However they are worded, all statements below give machine-learned estimates of the named method's results, not calculations or measurements. Some random noise has been added.

In estimated HSE06, the neutral binding energy (referenced to the two isolated neutral defects, positive if pairing is favoured) associated with the Ag_i defect and the Br_Si substitutional defect in adjacent positions in the SiGe lattice is 1.61 eV.
In estimated HSE06, the pair binding energy (energy of the isolated neutral defects minus that of the neutral pair) associated with Hf at an interstitial site and Mo substituting for Ga on neighbouring sites in zinc-blende GaAs is 1.7 eV.
The estimated HSE06 number for the pair binding energy (energy of the isolated neutral defects minus that of the neutral pair) of the B interstitial captured by the V_O defect in bixbyite Y2O3 is about 1.8 eV.
Using estimated r2SCAN, we find that the interfacial segregation energy (energy at the preferred interface site, taking the semiconductor interior as zero) for Sb occupying one Si site located at the SiGe(001)/amorphous Dy2O3 boundary (remark: an idealized interface; a learned potential made the glass) is about -0.6 eV.
Estimated interstitial binding energy (relative to the existing neutral cluster and a distant neutral interstitial, positive if bound) for one C atom in an interstitial position bound to a monovacancy with three Si substituted in its first shell in germanium (estimated HSE06): about 5.6 eV.
What does estimated r2SCAN+rVV10 give for the work of separation (relaxed separated slabs minus the joined interface, per unit area, with the impurity on its preferred side) of Sb(0001) bonded to NaCl(001) (rock salt structure) with 1.14 ML of C in between (remark: this method failed a lab check: a work of adhesion's change between two substrates)? 0.3 J/m2.
In the case of a vacancy whose nearest neighbours include four Ga in Si after capturing an extra Cl atom between lattice sites, the interstitial detachment energy (cost of moving the added interstitial far from the cluster, all species neutral) from estimated HSE06 is about 5.3 eV.
Turning to an interstitial Ni atom next to P occupying one O site in SrTiO3, the estimated HSE06 neutral complex binding energy amounts to about 3.3 eV.
Modelling a single Mo interstitial paired with the Ni interstitial at nearest-neighbour distance in monoclinic HfO2 with estimated HSE06, one finds that the binding energy (drop in energy from two distant neutral defects to one neutral pair) is -0.2 eV.
With exchange and correlation described by estimated HSE06, the association energy (energy released on pairing, with all species neutral) for Bi substituting for Ga as a nearest neighbour of the F interstitial in GaSb (F-43m) is 1.5 eV.
We report the estimated r2SCAN work of separation for Ti2N(111) (anti-rutile structure) coated with Bi(0001), with 2.00 ML of S at the boundary (remark: not checked against measurements) as 0.11 J/m².
For an interstitial S atom paired with H on a host lattice site at nearest-neighbour distance in germanium (remark: all defects neutral), the defect-pair binding energy at the estimated HSE06 level of theory is about 2.7 eV.
As for a single Sc interstitial in the interfacial region of AuSn/Si(001) (remark: an idealized interface), the energy of segregation (dopant at the optimal interface site minus dopant in the semiconductor) with estimated r2SCAN comes out at -2.96 eV.
Applied to the defect in silicon made by adding an interstitial Ru atom to a vacancy with three S on neighbouring lattice sites (remark: all defects neutral), estimated HSE06 gives the interstitial-to-cluster binding energy as about 1.78 eV.
